tetragonal Sc₂MgSiN₄ (102) surface (space group I4̄2m, No. 121) by ML-DFT (r2SCAN) → r²SCAN ΔE_ads(H) -0.72 eV
orthorhombic CdCsAs (100) surface (space group Pbca, No. 61) by ML-DFT (r2SCAN) → surface energy 0.24 J/m2
HfTa2O7 (space group C2/m) by ML-r2SCAN+U (remark: without LO-TO splitting) → highest optical phonon frequency at Γ 950 1/cm
tetragonal Ir₃NiHf₄ (space group I4/mmm, No. 139), Ni_Hf + Hf_Ni antisite pair, charge: 0 by ML-DFT (r2SCAN) → site-exchange energy for two neighboring atoms 1.77 eV